formula  space group  method  remark  result
ordered Nb₀.₅Ta₁.₅Al(100) surface  Fmm2, no. 42  ML-r²SCAN  -  specific surface energy 2.6 J/m^2
amorphous Zr60Mo34Pb6 oxide  -  ML-r²SCAN+rVV10  a learned potential made the glass  ΔE_form -3.0 eV atom⁻¹